# Output of a DFT surrogate for real and hypothetical materials

Sn₃GeO₈ (#71), Al(Sn) center, defect formation energy minimized over growth conditions by ML-r²SCAN with HSE06 band edges (remark: further charges may be stable) -> formation energy for EF in the middle of the band gap 1.27 eV
ZnGa2Se4 (I-4), F on Se's site, in the growth that favours it most by ML-r²SCAN with HSE06 band edges (remark: further charges may be stable) -> formation energy for EF in the middle of the band gap 1.39 eV
silicon disulfide (#122), P(Si) center by an ML model of the study of a defect (r²SCAN, against HSE06's band edges, with one trapped carrier's self-interaction removed) (remark: further charges may be stable) -> ΔHf of the defect at EF = E_VBM + Eg/2 in its most favorable growth limit 0.71 eV
arsenic tritelluride (#173), Asᵢ center, defect formation energy minimized over growth conditions by ML-r²SCAN with HSE06 band edges (remark: further charges may be stable) -> formation energy for EF in the middle of the band gap 1.19 eV
sodium zinc antimonide (#61), Ru(Sb) center, defect formation energy minimized over growth conditions by ML-r²SCAN with HSE06 band edges (remark: further charges may be stable) -> formation energy for EF in the middle of the band gap 2.35 eV
Al₃Ca₃Ge₂SbO₁₄ (#150), v(O) center, defect formation energy minimized over growth conditions by ML-r²SCAN with HSE06 band edges (remark: further charges may be stable) -> formation energy for EF in the middle of the band gap 1.39 eV
Ca2AlSbO6 (Pc), Ca on Al's site, in the growth that favours it most by ML-r²SCAN with HSE06 band edges (remark: further charges may be stable) -> formation energy for EF in the middle of the band gap 1.80 eV
silicon nitride (#159), P(Si) center by an ML model of the study of a defect (r²SCAN, against HSE06's band edges, with one trapped carrier's self-interaction removed) (remark: further charges may be stable) -> ΔHf of the defect at EF = E_VBM + Eg/2 in its most favorable growth limit 1.37 eV